# Properties predicted by machine learning (not first-principles results)

compound	space group	system	functional	remark	result
cubic CeO2(111)/cubic CsCl(110) interface	-	-	ML-r²SCAN+rVV10	this method failed a lab check	separation work 0.4 J/m2
monolayer PtTe2 on HfTe2	-	-	ML-r²SCAN+rVV10	-	work of separation without relaxation 0.3 J/m2
cubic RbH(100)/hexagonal GaN(11-20) interface	-	-	ML-r²SCAN+rVV10	this method failed a lab check	separation work 1.1 J/m2
NbZn3 on AlN(10-10)	-	-	ML-r²SCAN with HSE06 band edges	this method failed a lab check	electron barrier height 2.8 eV
a-ZnO–Ga2O3–HfO2 (57.5 mol% ZnO, 19.8 mol% Ga2O3, 22.8 mol% HfO2)	-	-	ML-r²SCAN with HSE06's shift	a learned potential made the glass; this method failed a lab check	predicted optical gap E_opt from Tauc extrapolation 3.4 eV
TaVF6(001)	C2/m	from the bulk band edges	ML-HSE	-	ionisation energy 5.0 eV
marcasite-type NiSb2(110) contact to orthorhombic BaGeO3(001)	-	-	ML-r²SCAN+rVV10 with HSE06 band edges	this method failed a lab check	electron barrier height 1.7 eV
AgCd2InS4(101)	I-42m	from the bulk band edges	ML-r²SCAN	-	ionisation energy 6.0 eV
Ta(110) on KBr(001) (rock salt structure)	-	-	ML-r²SCAN+rVV10 with HSE06 band edges	-	electron barrier height 1.5 eV
Pd2NbIn	P4/mmm	(001) surface	ML-r²SCAN	-	workfunction 4.0 eV
Sc2SnTe4	R-3m	-	ML-r²SCAN	-	predicted band gap 0.7 eV
CaCdSn2As4	I-4	V(As), in the growth that favours it most	ML-r²SCAN+rVV10 with HSE06 band edges	further charges may be stable	energy of defect formation with the Fermi level at the gap centre 1.6 eV
ordered Cd0.125Mg0.875Se	F-43m	-	ML-r²SCAN	-	isotopically pure average lattice thermal conductivity at 300 K (r2SCAN, BTE) 11 W/(m K)
ordered Na9.75Li3.25Si4(041)	Pbam	-	ML-RPBE	-	E_ad of H using RPBE -0.4 eV
TiNbCu4	Immm	-	ML-r²SCAN	-	predicted band gap 0.0 eV
amorphous Ga33S36Se31	-	-	ML-r²SCAN+D3	a learned potential made the glass	predicted band gap (tail states excluded) 1.9 eV
In0.5625Al0.4375As0.875P0.125–Cd0.625Mg0.375S0.5Se0.5 heterointerface, coherently strained to (110)-oriented InP	-	-	ML-HSE06 + spin-orbit coupling	this method failed a lab check	valence band offset (first layer relative to the second layer) 1.2 eV
Na2RbPO4	P1	O(i), in the growth that favours it most	ML-r²SCAN with HSE06 band edges	further charges may be stable	energy of defect formation with the Fermi level at the gap centre 2.3 eV
LiAgS	Cmme	-	ML-r²SCAN	-	m_e* 0.4 m0
Zr3Sb6Au2Se3	Cm	-	ML-r²SCAN+rVV10	-	E_f -0.6 eV atom⁻¹
Sr6Li23In	Fm-3m	-	ML-r²SCAN, quasi-harmonic to first order	-	direction-averaged linear expansion coefficient α_L(300 K) computed with the r2SCAN functional 29 ppm/K
MnSi/InGaP2(001) Schottky contact	-	-	ML-r²SCAN with HSE06 band edges	this method failed a lab check	electron barrier height 0.8 eV
CsInHBP2O9	P-1	-	ML-r²SCAN	-	high-frequency dielectric constant ε_∞ 2.6
cubic PbTe(100)/tetragonal ZnF2(100) heterointerface	-	-	ML-r²SCAN+rVV10 with HSE06 band edges	-	valence band offset (film relative to the substrate) 4.9 eV